Estimated by a model fitted to DFT

HfO2 [Pca21], single Fe interstitial as a nearest neighbour of an extra O atom between lattice sites / ML-estimated HSE06 / binding energy (positive if they attract) (Fe_i(+2) + O_i(-2) → Fe_i–O_i(0)): 1.28 eV
SiC, substitutional In on the C sublattice diffusing with a C vacancy in charge state -2, 4H / ML-predicted r2SCAN / migration barrier: 4.76 eV